Neither calculated nor measured, every value below is a machine-learned model's estimate of what the named method would find. Some random noise has been added.

Here the binding energy of the complex for neutral pair from neutral constituents (energy cost of separating the pair) for La on Ge's site next to vanadium on Ge's site in diamond-cubic Ge (Fd-3m) is given by ML-predicted HSE06 as 2.6 eV.
The work of adhesion (energy per area to part the interface into relaxed surfaces, leaving the impurity where the energy is lower) for the titanium nitride (001)/ruthenium monosilicide (110) junction incorporating B at a coverage of 0.62 ML (remark: this method has passed no lab check, and failed one on pairs that react), according to ML-predicted r²SCAN+rVV10, is about 2.0 J m-2.
For the C_Si substitutional defect at the plane of contact between Hf5Ge3 (Mn5Si3 type) and silicon(110) (remark: an idealized interface), the bulk-to-interface transfer energy (dopant energy at the best interface site minus that in the semiconductor) at the ML-predicted r2SCAN level of theory is -2.3 eV.
ML-predicted r²SCAN+rVV10 | lead(001) on dimolybdenum carbide (101) with a sheet density of 9.4e14 B atoms per cm² where the two meet (remark: this method has passed no lab check, and failed one on pairs that react) | relaxed separation work | about 0.9 J m-2
The relaxed film-substrate work of separation that ML-predicted r2SCAN assigns to a layer of tantalum(110) on a substrate of magnesium aluminate (001) with 7.7 N atoms per square nanometre sandwiched between them (remark: not checked against measurements) is 0.7 J m-2.
For a substitutional S atom at the buried interface of cadmium-covered silicon(100) (remark: an idealized interface), ML-predicted r2SCAN gives the best-site segregation energy as -2.5 eV.
Going by ML-predicted r2SCAN, the relaxed work of separation for copper(001) bonded to ditungsten carbide (111) with Cr at an areal density of 10.2 nm^-2 in between (remark: not checked against measurements) should be 3.5 J m-2.
The ML-predicted HSE06 value of the complex binding energy for neutral pair from neutral constituents (positive if bound) for a W–Zr defect pair (W_Ge–Zr_Ge) in zincblende Si0.5Ge0.5 (an ordered alloy) is 0.8 eV.
Note that the ML-predicted HSE06 stepwise interstitial binding energy for an extra Nb atom between lattice sites held at the Bi4V complex in Si-I (remark: all defects neutral) is 0.7 eV.
Applied to Re on W's site next to interstitial Fe in 2H-WS2 (P63/mmc), ML-predicted HSE06 gives the binding energy (energy released on pairing) for neutral defects as about 0.81 eV.
When Ni on Si's site next to Ta on Si's site in zinc-blende SiGe (F-43m, an ordered alloy) is treated with ML-predicted HSE06, the binding energy (neutral defects, isolated defects minus complex) is 1.89 eV.
